Machine-learning estimates, not calculations

ML-r2SCAN+rVV10 gives Bi(0001) [R-3m] grown on NbB(111) [Cmcm] a separation work of 1.5 J/m^2.